Neural-network predictions for real and hypothetical materials (not simulated directly).

With ML-HSE06, we obtain for TiW<sub>3</sub>Si<sub>2</sub> (F222, orthorhombic) an estimated bandgap of 0.0 eV.